Machine-learning estimates, not calculations

{"compound": "zinc-blende GaP", "system": "nearest-neighbor pair of a missing gallium atom and titanium substituting for gallium", "method": "ML-HSE06", "pair binding energy (Ti_Ga(0) + v_Ga(-2) → Ti_Ga–v_Ga(-2)) [eV]": 1.04}
{"compound": "monoclinic HfO2", "system": "Nb in place of one Hf atom paired with interstitial Na", "method": "ML-HSE06", "binding energy (attraction positive) for Nb_Hf(-1) + Na_i(+1) → Nb_Hf–Na_i(0) [eV]": 0.53}